{"compound": "Mg3SeS2", "space_group": "Immm", "system": "Al on Mg's site", "method": "ML-HSE06 hybrid DFT", "remark": "further charges may be stable", "(+/0) level relative to the valence band maximum [eV]": 3.1}
{"compound": "HfSe2", "space_group": "P-3m1", "system": "Li at an interstitial site", "method": "ML-r2SCAN+rVV10 with HSE06 band edges", "remark": "further charges may be stable", "(+/0) level relative to the valence band maximum [eV]": 1.2}
{"compound": "KLaTe2", "space_group": "R-3m", "system": "Cl on the Te site", "method": "ML-HSE06 hybrid DFT", "remark": "further charges may be stable", "(+/0) level relative to the valence band maximum [eV]": 2.2}
{"compound": "CaCF", "space_group": "C2/m", "system": "F-site vacancy", "method": "ML-DD-RSH-CAM", "remark": "further charges may be stable", "(+/0) level relative to the valence band maximum [eV]": 5.4}
{"compound": "NiO2", "space_group": "C2/c", "system": "H at an interstitial site", "method": "ML-HSE06 hybrid DFT", "remark": "further charges may be stable", "(+/0) level relative to the valence band maximum [eV]": 1.4}
{"compound": "SnS2", "space_group": "P-3m1", "system": "Nb on the Sn site", "method": "ML-HSE06 hybrid DFT", "remark": "further charges may be stable", "(+/0) level relative to the valence band maximum [eV]": 1.2}
{"compound": "Bi6SeO12", "space_group": "R-3", "system": "vanadium on the Bi site", "method": "ML-HSE06 hybrid DFT", "remark": "further charges may be stable", "(+/0) level relative to the valence band maximum [eV]": 2.0}
{"compound": "TaNbGe2O8", "space_group": "P1", "system": "Ta vacancy", "method": "ML-r2SCAN with HSE06 band edges", "remark": "further charges may be stable", "(+/0) level relative to the valence band maximum [eV]": 0.6}
{"compound": "RbNaLu2Mo4O16", "space_group": "P3", "system": "Rb self-interstitial", "method": "ML-r2SCAN with HSE06 band edges", "remark": "further charges may be stable", "(+/0) level relative to the valence band maximum [eV]": 3.9}
{"compound": "SrAu2O4", "space_group": "I4_1/a", "system": "La on the Sr site", "method": "ML-HSE06 hybrid DFT", "remark": "further charges may be stable", "(+/0) level relative to the valence band maximum [eV]": 2.8}
{"compound": "CaSn2F6", "space_group": "P-1", "system": "Ho on the Ca site", "method": "ML-r2SCAN+rVV10 with HSE06 band edges", "remark": "further charges may be stable; 4f levels left out", "(+/0) level relative to the valence band maximum [eV]": 3.3}
{"compound": "BaMo4O8(PO4)2", "space_group": "I-42m", "system": "La on Ba's site", "method": "ML-HSE06 hybrid DFT", "remark": "further charges may be stable", "(+/0) level relative to the valence band maximum [eV]": 2.0}